Properties predicted by machine learning for materials that may not exist

crystal & method & remark & Young's modulus [GPa] \\
\hline
amorphous Sb14Si10Se76 & ML-r2SCAN+rVV10 & a learned potential made the glass & 15 \\
amorphous ZrH (atomic ratio Zr:H = 48:52, ρ = 2.417 g/cm³) & ML-r2SCAN+rVV10 & a learned potential made the glass & 133 \\
amorphous Nb54Ti27Si19 oxide & ML-r2SCAN+rVV10 & a learned potential made the glass & 75 \\
amorphous Si81Cr10Ta9 oxide & ML-r2SCAN+rVV10 & a learned potential made the glass & 66 \\
amorphous Si$_{3}$S$_{7}$ & ML-r2SCAN+rVV10 & a learned potential made the glass & 12 \\
amorphous Si$_{24.2}$B$_{4.8}$Ge$_{2.7}$Zr$_{2.4}$O$_{65.9}$ & ML-r2SCAN+rVV10 & a learned potential made the glass & 56 \\
amorphous Si74N26 & ML-r2SCAN meta-GGA & a learned potential made the glass; the modulus is about 15% above a fully relaxed glass's & 109 \\
amorphous C:H (72 at.% C and 28 at.% H, ρ = 2.171 g/cm³) & ML-r2SCAN+rVV10 & a learned potential made the glass & 235 \\
amorphous Ba$_{31}$Ta$_{10.9}$O$_{58.2}$ & ML-r2SCAN+rVV10 & a learned potential made the glass & 45 \\
amorphous Mg$_{14.6}$Zn$_{14.6}$Al$_{7.5}$Sn$_{7.5}$O$_{55.7}$ & ML-r2SCAN+rVV10 & a learned potential made the glass & 120 \\
amorphous Bi$_{23.9}$Ti$_{13.4}$O$_{62.7}$ & ML-r2SCAN+rVV10 & a learned potential made the glass & 64 \\
amorphous Hf$_{22}$Al$_{9.1}$Si$_{3.8}$O$_{65.2}$ & ML-r2SCAN+rVV10 & a learned potential made the glass & 142 \\
amorphous Si$_{22.6}$Na$_{12.7}$Zr$_{4.4}$O$_{60.3}$ & ML-r2SCAN+rVV10 & a learned potential made the glass & 58 \\
amorphous Te$_{30.6}$Mg$_{4.2}$O$_{65.3}$ & ML-r2SCAN+rVV10 & a learned potential made the glass & 47 \\
amorphous Si$_{18.2}$Ta$_{8.3}$Sn$_{5.4}$O$_{68.1}$ & ML-r2SCAN+rVV10 & a learned potential made the glass & 71 \\
amorphous Hf$_{36.7}$O$_{43}$N$_{20.3}$ & ML-r2SCAN+rVV10 & a learned potential made the glass & 164 \\
amorphous AsSbTeSe (atomic ratio As:Sb:Te:Se = 4:38:12:46) & ML-r2SCAN+rVV10 & a learned potential made the glass & 19 \\
amorphous Zr$_{24.3}$Hf$_{6}$Si$_{3}$O$_{66.7}$ & ML-r2SCAN+rVV10 & a learned potential made the glass & 135 \\
amorphous Sb76Lu13B7P4 oxide & ML-r2SCAN+rVV10 & a learned potential made the glass & 75 \\
WPdIr glass (atomic ratio W:Pd:Ir = 51:45:4) & ML-r2SCAN meta-GGA & a learned potential made the glass; the modulus is about 15% above a fully relaxed glass's & 155 \\
amorphous Si$_{32.6}$Zr$_{6.7}$O$_{24.9}$N$_{35.8}$ & ML-r2SCAN+rVV10 & a learned potential made the glass & 165 \\
amorphous La$_{21.7}$Hf$_{17}$O$_{50.9}$N$_{10.4}$ & ML-r2SCAN+rVV10 & a learned potential made the glass & 98 \\
amorphous Sn75S25 oxide & ML-r2SCAN+rVV10 & a learned potential made the glass & 88 \\
amorphous Si$_{28.1}$Pb$_{7.9}$O$_{64}$ & ML-r2SCAN+rVV10 & a learned potential made the glass & 50 \\
amorphous AsTe (atomic ratio As:Te = 7:93) & ML-r2SCAN+rVV10 & a learned potential made the glass & 19 \\
amorphous TiBN (atomic ratio Ti:B:N = 40:57:3) & ML-r2SCAN meta-GGA & a learned potential made the glass; the modulus is about 15% above a fully relaxed glass's & 265 \\
NiHfCa glass (atomic ratio Ni:Hf:Ca = 79:16:5) & ML-r2SCAN meta-GGA & a learned potential made the glass; the modulus is about 15% above a fully relaxed glass's & 109 \\
amorphous Te$_{26.6}$Ti$_{5.4}$La$_{1.7}$O$_{66.4}$ & ML-r2SCAN+rVV10 & a learned potential made the glass & 50 \\
amorphous SiAsCH (atomic ratio Si:As:C:H = 22:28:17:33, ρ = 2.080 g/cm³) & ML-r2SCAN+rVV10 & a learned potential made the glass & 70 \\
amorphous SiSbTeS (atomic ratio Si:Sb:Te:S = 8:48:32:12) & ML-r2SCAN+rVV10 & a learned potential made the glass & 22 \\
amorphous Co76H24 at 2.096 g/cm³ & ML-r2SCAN+rVV10 & a learned potential made the glass & 161 \\
amorphous AgSeS (atomic ratio Ag:Se:S = 39:15:46) & ML-r2SCAN+rVV10 & a learned potential made the glass & 33 \\